Estimates for ideal, clean interfaces

## Sr3BiN(110) (Pm-3m) on top of Sc2Si2O7(010) (C2/m)
surrogate r2SCAN+rVV10 results
W_sep: 1.61 J m-2

## P63/mmc Co(0001) on R-3m RbSmS2(0001)
surrogate r2SCAN+rVV10 results
remark: this method failed a lab check: work of separation
W_sep: 0.36 J m-2

## Pnma PtGe(101) on I4/mmm La2BiO2(101)
surrogate r2SCAN+rVV10 results
W_sep: 1.37 J m-2

## Bi2Ru2O7(111) (Fd-3m) on top of MnPd(110) (P4/mmm)
surrogate r2SCAN+rVV10 results
W_sep: 2.47 J m-2

## Fm-3m LaMg3(110) on Cmc21 Ge2ON2(110)
surrogate r2SCAN+rVV10 results
remark: this method failed a lab check: work of separation
W_sep: 2.85 J m-2

## RbBr(100) (Fm-3m) on top of Cs2O(0001) (R-3m)
surrogate r2SCAN+rVV10 results
W_sep: 0.19 J m-2

## In(101) (I4/mmm) on top of BaCu2O2(001) (I41/amd)
surrogate r2SCAN+rVV10 results
remark: this method failed a lab check: work of separation
W_sep: 1.15 J m-2

## Co2FeSi(111) (Fm-3m) on top of Ni3Sn4(100) (C2/m)
surrogate r2SCAN+rVV10 results
W_sep: 3.99 J m-2

## C(0001) (P63/mmc) on top of GeSe(100) (Pnma)
surrogate r2SCAN+rVV10 results
remark: this method failed a lab check: work of separation
W_sep: 0.32 J m-2

## SrSnO3(001) (Pnma) on top of BiInO3(010) (Pna21)
surrogate r2SCAN+rVV10 results
W_sep: 2.55 J m-2

## IrO2(100) (P42/mnm) on top of MgSe2(110) (Pa-3)
surrogate r2SCAN+rVV10 results
remark: this method failed a lab check: work of separation
W_sep: 1.81 J m-2

## WB2(0001) (P63/mmc) on top of La(100) (Fm-3m)
surrogate r2SCAN+rVV10 results
W_sep: 3.52 J m-2